Ca₂Ge₄Te₄Ir₇ [P-3m1] | ML-r²SCAN | ωp: 3.19 eV
NbFeTe₂ [P2₁/c] | ML-r2SCAN+rVV10 | ωp: 1.24 eV